Neural-network predictions for materials that may not exist (not first-principles results).

[ML-r2SCAN meta-GGA] Sc3Pd4Ga in P4/mmm: shear modulus = 32.9 GPa